* rhombohedral Ba$_5$Al$_5$GaFe$_4$Ge$_2$ [R$\bar{3}$]: ML-r²SCAN predicted energy gap 0.00 eV
* LaSi2 on AlGaN2(0001): ML-r²SCAN γ$_{int}$ 0.73 J/m^2
* rhombohedral SrGe$_7$Te$_8$ [R3m], $\mathrm{N_{Te}}$: an ML model of the study of a defect (r2SCAN+rVV10, against HSE06's band edges) (remark: further charges may be stable) formation energy of the defect with the Fermi level at mid-gap, under growth conditions that favour it 2.11 eV
* Cr(110) on Al-ended V2AlC(0001) (211 MAX structure): ML-r2SCAN+rVV10 (remark: this method failed a lab check) work of separation (WoS) 3.84 J/m^2